Estimates, from a fitted model

For each compound: ML-estimated transverse sound velocity [km/s]; ML-estimated formation energy [eV per atom]
NiIrSi: 2.63 -0.56
TbAs5: 2.34 -0.55
Ca0.29Sr0.71Co1.93As2: 2.52 -0.63
SPAgO6: 2.10 -1.6